Surrogate-model predictions

Formula & Functional & Remark & Work of separation [J/m²] \\
\hline
YIr₂(110) on SrRuO₃(100) & estimated r2SCAN+rVV10 & - & 3.34 \\
Au(110) on SiO₂(001) (P4₁2₁2) & estimated r2SCAN+rVV10 & this method failed a lab check: work of separation & 1.17 \\
Pmmn Ag3Sn(001) on P42/mmc PtS(110) & estimated r2SCAN+rVV10 & this method failed a lab check: work of separation & 1.75 \\
YRh₂(111) on PdCu₃(111) & estimated r2SCAN+rVV10 & - & 3.35 \\
Mo₂GaC(0001) on rhombohedral Al₂O₃(0001) & estimated r2SCAN+rVV10 & this method failed a lab check: work of separation & 1.69 \\
Zr₉S₂(001) on ThSe(100) & estimated r2SCAN+rVV10 & - & 1.86 \\
Nb(100) on Pt₂Si(101) & estimated r2SCAN+rVV10 & - & 4.12 \\
ThP(100) on monoclinic MoO₂(010) & estimated r2SCAN+rVV10 & - & 1.8 \\
Fm-3m InTe(111) on P-4m2 Ga2AsP(100) [zincblende (110)] & estimated r2SCAN+rVV10 & this method failed a lab check: work of separation & 0.75 \\
K(110) coating on TiSi₂(111) (C49 type) & estimated r2SCAN+rVV10 & this method has passed no lab check, and failed one on pairs that react & 1.03 \\
RuSe₂(100) on InP(110) & estimated r2SCAN+rVV10 & - & 1.07 \\
Au(001) on KCl(001) (rock salt structure) & estimated r2SCAN+rVV10 & this method failed a lab check: a work of adhesion's change between two substrates & 0.42 \\
Fm-3m Mg2Ge(110) on F-43m GaP(110) & estimated r2SCAN+rVV10 & - & 1.09 \\
F-43m NiMnSb(110) on P4/mmm MnPt(001) & estimated r2SCAN+rVV10 & - & 2.97 \\
Al(111) on MoGe₂(001) & estimated r2SCAN+rVV10 & - & 3.08 \\
Os(0001) on Ru₅Si₃(100) & estimated r2SCAN+rVV10 & - & 5.08 \\
Pt₂Si(101) on Cu₂ZnSiS₄(010) & estimated r2SCAN+rVV10 & this method failed a lab check: work of separation & 1.06 \\
PtS₂(0001) on ScPdSb(110) & estimated r2SCAN+rVV10 & - & 1.07 \\
PrHg(111) on ilmenite-type CaSnO₃(0001) & estimated r2SCAN+rVV10 & this method failed a lab check: work of separation & 1.8 \\
TiN(100) on TbHg(100) & estimated r2SCAN+rVV10 & - & 2.15 \\
TiAlN₂(110) [rock salt (100)] on SrMg(100) & estimated r2SCAN+rVV10 & - & 1.3 \\
ErAs(100) on TiRu(100) & estimated r2SCAN+rVV10 & - & 2.83 \\
F-43m GaP(111)A on Pnnm RuP2(010) & estimated r2SCAN+rVV10 & - & 1.56 \\
ZrW₂(110) on AgI(110) & estimated r2SCAN+rVV10 & this method failed a lab check: work of separation & 1.98 \\
Cu(001) on SrF2(111) (fluorite structure) & estimated r2SCAN+rVV10 & this method failed a lab check: a work of adhesion's change between two substrates & 0.49 \\
NiSi₂(110) on Ca₂SnO₄(101) & estimated r2SCAN+rVV10 & this method failed a lab check: work of separation & 1.51 \\
Fm-3m Co(110) on P3121 GeO2(01-11) & estimated r2SCAN+rVV10 & this method failed a lab check: work of separation & 1.9 \\
R-3m RbHoSe2(10-14) on F-43m ZnTe(110) & estimated r2SCAN+rVV10 & - & 0.4 \\
Ni₃Se₂(01-12) on KAuO₂(011) & estimated r2SCAN+rVV10 & this method failed a lab check: work of separation & 0.34 \\
I4/mcm CoSn2(101) on Fd-3m Ge(100) & estimated r2SCAN+rVV10 & this method failed a lab check: work of separation & 1.37 \\
Zn(0001) on Ca(100) & estimated r2SCAN+rVV10 & - & 1.52 \\
Ca(111) coating on Hf-ended orthorhombic perovskite-type SrHfO₃(101) & estimated r2SCAN+rVV10 & this method failed a lab check: a work of adhesion's change between two substrates & 1.3 \\